Machine-learning estimates, not calculations

Crystal	Theory	Remark	Result
BaO2 (001)/CuGaO2 (01-12)	ML-predicted r²SCAN+rVV10	-	work per unit area to separate the interface into two free surfaces 0.6 J m-2
Co2B (101)/MoSi2 (001)	ML-predicted r²SCAN+rVV10	-	work per unit area to separate the interface into two free surfaces 4.4 J m-2
InBi (001)/Nb3Al2C (110)	ML-predicted r²SCAN+rVV10	-	work per unit area to separate the interface into two free surfaces 1.8 J m-2
Mo2N (001)/ThRh3 (110)	ML-predicted r²SCAN+rVV10	-	work per unit area to separate the interface into two free surfaces 3.9 J m-2
MnSb (10-10)/KLaO2 (10-14)	ML-predicted r²SCAN+rVV10	this method failed a lab check: work of separation	work per unit area to separate the interface into two free surfaces 0.4 J m-2
P-6m2 LiPd(0001) on P2/c ScTaO4(110)	ML-predicted r²SCAN+rVV10	this method failed a lab check: work of separation	work per unit area to separate the interface into two free surfaces 1.1 J m-2
CaMoO4 (001)/MgTe2 (100)	ML-predicted r²SCAN+rVV10	-	work per unit area to separate the interface into two free surfaces 0.3 J m-2
PtSn2 (111)/InGaP2 (001) [zincblende (100)]	ML-predicted r²SCAN+rVV10	this method failed a lab check: work of separation	work per unit area to separate the interface into two free surfaces 1.1 J m-2
Fm-3m Co(110) on Pnma Pt3Ge2(100)	ML-predicted r²SCAN+rVV10	-	work per unit area to separate the interface into two free surfaces 4 J m-2
Pnnm Pd2B(010) on R-3c TeO3(10-11)	ML-predicted r²SCAN+rVV10	this method failed a lab check: work of separation	work per unit area to separate the interface into two free surfaces 3.8 J m-2
Fm-3m TiC(100) on Pm-3m CoGa(110)	ML-predicted r²SCAN+rVV10	-	work per unit area to separate the interface into two free surfaces 2.4 J m-2
Ru (0001)–MoN (10−11) interface	ML-predicted r²SCAN+rVV10	this method has passed no lab check, and failed one on pairs that react	reversible work per unit area to separate the interface into two free surfaces 4 J m-2